A fitted model's guesses for real and hypothetical materials (not calculations).

According to ML-r²SCAN + spin-orbit coupling, Sr$_4$RuSe$_6$ (R-3c, no. 167) has a valence spin splitting of 0.00 meV. At the ML-r²SCAN shifted to the HSE06 gap level, Zn$_2$MgB$_6$O$_{12}$ (R-3, no. 148) shows an onset of direct absorption at 1 per μm of 7.39 eV.